Estimates from a network trained on simulations (not calculations)

Compound & Symmetry & System & Method & Remark & Result \\
\hline
NiGe2O5 & P3m1 & - & ML-r²SCAN+U & - & clamped-ion dielectric permittivity ε(∞) 3.83 \\
PbAu8O3(SeO3)7 & P1 & temperature: 300 & ML-DFT (r2SCAN) & - & directionally averaged lattice thermal conductivity κ_l at 300 K for a monoisotopic composition (Peierls–Boltzmann equation, r2SCAN) 1.17 W/mK \\
1T-TaS2/monolayer MoS2 & - & - & ML-r²SCAN+rVV10 & - & unrelaxed interfacial cleavage energy 0.31 J/m2 \\
In2Ta3Se6(0001) surface & R32 & - & ML-DFT (r2SCAN) & - & workfunction 3.87 eV \\
Lu4Al2P3I6Cl3 & I-42d & - & ML-DFT (r2SCAN) & - & incompressibility 18.6 GPa \\
amorphous Al36Si34La30 oxide & - & - & ML-hybrid DFT (HSE06) & a learned potential made the glass & predicted electronic gap counting tail states 5.59 eV \\
Sr5Ga6O14 & P2_1/c & Ce_{Sr} & ML-DD-RSH-CAM & further charges may be stable & (1+/0) charge transition level above the VBM 6.17 eV \\
LiGaSe2 (LGSe) & Pna2_1 & Se_{i} & ML-DD-RSH-CAM & further charges may be stable & (1+/0) charge transition level above the VBM 0.93 eV \\
Ca2Bi2Te5 & P-3m1 & - & ML-r²SCAN+rVV10 & - & directionally averaged lattice thermal conductivity κ_l at 300 K for a monoisotopic composition (Peierls–Boltzmann equation, r2SCAN) 1.95 W/mK \\
Fm-3m Au(110) on Cmcm BaZnOS(010) & - & - & ML-r²SCAN+rVV10 & this method failed a lab check & work of separation 0.92 J/m2 \\
amorphous SnAlInOx (Sn:Al:In = 37:34:29) & - & - & ML-DFT (r2SCAN) & a learned potential made the glass & low-frequency dielectric constant 13.2 \\
LaRhSb(0001) surface & P6_3mc & - & ML-r²SCAN+rVV10 & - & specific surface energy 1.32 J/m2 \\
Ge & P63/mmc & interstitial Sr, in the growth that favours it most & ML-r²SCAN with HSE06 band edges & further charges may be stable & formation energy with the Fermi level at midgap 4.12 eV \\
bilayer perovskite Sr3Rh2O7(110) surface & - & - & ML-DFT (r2SCAN) & - & DFT-r2SCAN adsorption energy of atomic oxygen 1.57 eV \\
AlPO4 & P3121 & N on O's site & ML-r²SCAN with HSE06 band edges & further charges may be stable & (1+/0) charge transition level above the VBM 1.39 eV \\
amorphous GaGeWZnOx (Ga:Ge:W:Zn = 32:29:20:19) & - & - & ML-DFT (r2SCAN) & a learned potential made the glass & low-frequency dielectric constant 9.5 \\
BeGeN2 & P21 & Ge vacancy, in the growth that favours it most & ML-r²SCAN with HSE06 band edges & further charges may be stable & formation energy with the Fermi level at midgap 6.68 eV \\
amorphous HfSiYOx (Hf:Si:Y = 50:30:20) & - & - & ML-r²SCAN+rVV10 & a learned potential made the glass & modulus of elasticity in tension 113 GPa \\
Ti3N4 (titanium(IV) nitride) & I-43d & (110) face, from the bulk band edges & ML-DFT (r2SCAN) & - & ionization energy 3.72 eV \\
Ho4NS3 & Cmmm & - & ML-hybrid DFT (HSE06) & 4f levels left out & predicted band gap E_g 0.00 eV \\
Dy2MgS4 & Fd-3m & at 300 K & ML-DFT (r2SCAN) & - & isotopically pure κ_ph 7.3 W/mK \\
LiY2VO6 & P-1 & at 300 K & ML-DFT (r2SCAN) & - & isotopically pure κ_ph 5.1 W/mK \\
amorphous Ge–As–Sb–Te–Se (9 at.% Ge, 33 at.% As, 21 at.% Sb, 9 at.% Te and 28 at.% Se) & - & - & an ML model of a learned potential & - & specific mass 5.03 g cm⁻³ \\
amorphous Al-B-Si-O-N (cation ratio Al:B:Si = 67:29:4, N/(N+O) = 0.35) & - & - & ML-r²SCAN+rVV10 & a learned potential made the glass & formation energy -2.32 eV atom⁻¹ \\